Estimated by a model fitted to DFT

Formula; Symmetry; System; Functional; Remark; Result
diamond-cubic C; Fd-3m; vacancy-assisted diffusion of substitutional Ga on C sites, q = +1; estimated HSE; -; migration barrier 9.56 eV
α-quartz GeO₂; P3₁21; F interstitial next to substitutional C on the Ge site; ML-HSE; shallow levels aren't counted; transition level ε(+1/0) measured from the VBM 1.41 eV
LiTaO3; R3c; N migration by the interstitial mechanism, rhombohedral, charge -1; ML-predicted r²SCAN; -; migration barrier 0.94 eV
monoclinic ZrO2; P21/c; Hf on Zr's site next to In on Zr's site; ML-HSE; shallow levels aren't counted; transition level ε(+1/0) measured from the VBM 0.41 eV
wurtzite BeO; -; substitutional Na on the Be site next to substitutional In on the Be site; surrogate HSE; -; binding energy of the complex (energy released on pairing) for neutral defects 7.25 eV
hafnon (HfO₄Si); -; substitutional Y on the Hf site next to substitutional Lu on the Si site; estimated HSE; -; binding energy of the complex (energy released on pairing) for (Lu_Si–Y_Hf)⁺¹ from Lu_Si⁺¹ + Y_Hf⁰ 0.65 eV
In2O3; Ia-3; Ta migration by the interstitial mechanism, bixbyite, charge +4; ML-estimated r²SCAN; -; migration barrier 1.73 eV
HfZrO4; Pc; C on Zr's site next to Cu on Zr's site, an ordered alloy; surrogate HSE; shallow levels aren't counted; transition level ε(0/−1) measured from the VBM 1.19 eV
alpha-Al₂O₃; R-3c; C interstitial next to substitutional S on the O site; ML-HSE; shallow levels aren't counted; transition level ε(−1/−2) measured from the VBM 5.59 eV
4H-CSi; -; H interstitial next to substitutional Pd on the C site; ML-predicted HSE; -; binding energy of the complex (energy released on pairing) for (Pd_C–Hᵢ)⁺² from Pd_C⁺¹ + Hᵢ⁺¹ 0.44 eV
bixbyite O₃Sc₂; Ia-3; As diffusing interstitially, q = -1; estimated HSE; -; migration barrier 1.18 eV
diamond-cubic Ge; Fd-3m; vacancy-assisted diffusion of substitutional Nb on Ge sites, q = -1; ML-estimated HSE; -; migration barrier 1.72 eV
rocksalt CTa; Fm-3m; vacancy-assisted diffusion of substitutional Re on C sites; ML-r²SCAN; -; migration barrier 4.04 eV
quartz (O₂Si); P3₂21; Cu interstitial next to substitutional Re on the Si site; ML-HSE; shallow levels aren't counted; transition level ε(+3/+2) measured from the VBM 1.12 eV
ZrN; Fm-3m; Pt migration by the vacancy mechanism, rock-salt, on N's site, paired with a vacancy of N; estimated r²SCAN; -; migration barrier 3.71 eV
BAs; F-43m; Pd migration by the interstitial mechanism, zinc-blende, charge +1; estimated r²SCAN; -; migration barrier 0.99 eV
monoclinic HfO₂; P2₁/c; substitutional Si on the Hf site next to substitutional C on the Hf site; ML-estimated HSE; -; binding energy of the complex (energy released on pairing) for n-type limit, EF = Ec -0.07 eV
zincblende BN; -; substitutional Na on the B site next to substitutional Be on the B site; estimated HSE; shallow levels aren't counted; transition level ε(−2/−3) measured from the VBM 3.25 eV
zinc-blende GaAs; F-43m; La on Ga's site next to a vacancy of As; estimated HSE; -; binding energy of the complex (energy released on pairing) for (La_Ga–v_As)⁻¹ from La_Ga⁰ + v_As⁻¹ 1.09 eV
B1 MgO; -; Mg vacancy defect next to substitutional Fe on the Mg site; surrogate HSE; -; binding energy of the complex (energy released on pairing) for neutral defects 4.12 eV
wurtzite AlN; P6₃mc; substitutional Sn on the Al site next to substitutional Ge on the Al site; surrogate HSE; shallow levels aren't counted; transition level ε(0/−2) measured from the VBM 4.92 eV
2H-Se₂W; -; substitutional Si on the W site next to substitutional O on the Se site; surrogate HSE; -; binding energy of the complex (energy released on pairing) for (O_Se–Si_W)⁻¹ from O_Se⁰ + Si_W⁻¹ 0.2 eV
C-type O₃Y₂; -; substitutional Ti on the Y site next to substitutional Mo on the Y site; ML-predicted HSE; -; binding energy of the complex (energy released on pairing) for neutral defects 0.42 eV
zinc-blende ZnS; F-43m; Zn on S's site next to interstitial F; estimated HSE; -; binding energy of the complex (energy released on pairing) for neutral defects 2.49 eV
zincblende GeSi; F-43m; Ge vacancy defect next to substitutional O on the Si site, ordered alloy; surrogate HSE; shallow levels aren't counted; transition level ε(−1/−2) measured down from the CBM 0.15 eV
beta-Ga₂O₃; C2/m; O self-interstitial next to a Li interstitial; estimated HSE; -; binding energy of the complex (energy released on pairing) for (Liᵢ–Oᵢ)⁺² from Liᵢ⁺¹ + Oᵢ⁺¹ -0.18 eV
alpha-OSn; -; substitutional Si on the Sn site next to substitutional C on the O site; estimated HSE; -; binding energy of the complex (energy released on pairing) for (C_O–Si_Sn)⁺⁶ from C_O⁺⁴ + Si_Sn⁰ + 2 h⁺ 1.35 eV
wurtzite GaN; -; substitutional Sn on the Ga site next to substitutional Mo on the Ga site; ML-HSE; shallow levels aren't counted; transition level ε(+2/+1) measured from the VBM 2.1 eV
diamond cubic Si; -; Mn interstitial next to substitutional Sn; estimated HSE; -; binding energy of the complex (energy released on pairing) for (Sn_Si–Mnᵢ)⁺² from Sn_Si⁰ + Mnᵢ⁺² 0.1 eV
TeZn; F-43m; Te vacancy defect next to substitutional Ga on the Zn site; ML-HSE; -; binding energy of the complex (energy released on pairing) for (Ga_Zn–v_Te)⁺³ from Ga_Zn⁺¹ + v_Te⁺² -0.63 eV
zincblende CdTe; F-43m; N diffusing interstitially, q = -3; ML-predicted HSE; -; migration barrier 1.35 eV
GaInO₄Zn; P2/m; substitutional Y on the Ga site next to substitutional Y on the Ga site, ordered alloy; estimated HSE; -; binding energy of the complex (energy released on pairing) for neutral defects 0 eV